Surrogate-model predictions (not calculations)

With ML-DFT-r2SCAN, we obtain for amorphous Ga41Zn40In19 oxide (remark: a learned potential made the glass) a static dielectric constant of 12.9. With ML-DFT-r2SCAN, we obtain for 21.2Ga$_{2}$O$_{3}$–35.2BaO–35.2ZnO–8.5SiO$_{2}$ glass (mol%) (remark: a learned potential made the glass) a static dielectric constant of 12.2. Calculations on 60.4SiO$_{2}$–18.8ZrO$_{2}$–16.7GeO$_{2}$–4.2B$_{2}$O$_{3}$ glass (mol%) with ML-DFT-r2SCAN (remark: a learned potential made the glass) yield a static dielectric constant of 5.68. With ML-DFT-r2SCAN, we obtain for amorphous Hf80Zr20 oxide (remark: a learned potential made the glass) a static dielectric constant of 20.3. With ML-DFT-r2SCAN, we obtain for 52.4SrO–22La$_{2}$O$_{3}$–25.6ZrO$_{2}$ glass (mol%) (remark: a learned potential made the glass) a static dielectric constant of 19.8. With ML-DFT-r2SCAN, we obtain for 59.2HfO$_{2}$–16.2Al$_{2}$O$_{3}$–14.8Bi$_{2}$O$_{3}$–9.9Nb$_{2}$O$_{5}$ glass (mol%) (remark: a learned potential made the glass) a static dielectric constant of 19.2. Calculations on In$_{12}$Se$_{77}$S$_{11}$ glass with ML-DFT-r2SCAN (remark: a learned potential made the glass) yield a static dielectric constant of 11.5. Calculations on amorphous Hf81Al12Ca7 oxide with ML-DFT-r2SCAN (remark: a learned potential made the glass) yield a static dielectric constant of 17.5. With ML-DFT-r2SCAN, we obtain for 55Y$_{2}$O$_{3}$–45MgO glass (mol%) (remark: a learned potential made the glass) a static dielectric constant of 16.8. With ML-DFT-r2SCAN, we obtain for 25.5In$_{2}$O$_{3}$–20.4Al$_{2}$O$_{3}$–32.1SiO$_{2}$–21.9SnO$_{2}$ glass (mol%) (remark: a learned potential made the glass) a static dielectric constant of 10.7. Calculations on Al$_{38}$As$_{34}$Te$_{28}$ glass with ML-DFT-r2SCAN (remark: a learned potential made the glass) yield a static dielectric constant of 14.1. With ML-DFT-r2SCAN, we obtain for Si$_{0.71}$Ca$_{0.19}$B$_{0.1}$O$_{1.485}$N$_{0.184}$ glass (remark: a learned potential made the glass) a static dielectric constant of 6.07. Calculations on amorphous Mg19As4Ga77 with ML-DFT-r2SCAN (remark: a learned potential made the glass) yield a static dielectric constant of 18.2. With ML-DFT-r2SCAN, we obtain for 69.5SiO$_{2}$–25.3ZnO–3.7Ga$_{2}$O$_{3}$–1.6B$_{2}$O$_{3}$ glass (mol%) (remark: a learned potential made the glass) a static dielectric constant of 5.54. Calculations on amorphous Al59Au26Ta15 oxide with ML-DFT-r2SCAN (remark: a learned potential made the glass) yield a static dielectric constant of 11.7. With ML-DFT-r2SCAN, we obtain for 77SiO$_{2}$-23TiO$_{2}$ glass (mol%) (remark: a learned potential made the glass) a static dielectric constant of 5.34. With ML-DFT-r2SCAN, we obtain for 43ZrO$_{2}$–37SiO$_{2}$–20TiO$_{2}$ glass (mol%) (remark: a learned potential made the glass) a static dielectric constant of 13.5. Calculations on 68.2HfO$_{2}$–11.7Al$_{2}$O$_{3}$–20.1TiO$_{2}$ glass (mol%) with ML-DFT-r2SCAN (remark: a learned potential made the glass) yield a static dielectric constant of 18.5. Calculations on 47TeO$_{2}$–30ZrO$_{2}$–15ZnO–8HfO$_{2}$ glass (mol%) with ML-DFT-r2SCAN (remark: a learned potential made the glass) yield a static dielectric constant of 17.9. Calculations on amorphous Nb55Mg25Zr20 oxide with ML-DFT-r2SCAN (remark: a learned potential made the glass) yield a static dielectric constant of 20.8. With ML-DFT-r2SCAN, we obtain for Hf$_{0.86}$Si$_{0.14}$O$_{1.687}$N$_{0.209}$ glass (remark: a learned potential made the glass) a static dielectric constant of 17.7. With ML-DFT-r2SCAN, we obtain for 83SiO$_{2}$-17HfO$_{2}$ glass (mol%) (remark: a learned potential made the glass) a static dielectric constant of 5.04. Calculations on Hf$_{0.97}$Si$_{0.03}$O$_{1.042}$N$_{0.639}$ glass with ML-DFT-r2SCAN (remark: a learned potential made the glass) yield a static dielectric constant of 23.3. With ML-DFT-r2SCAN, we obtain for amorphous W96Ta4 oxide (remark: a learned potential made the glass) a static dielectric constant of 12.8.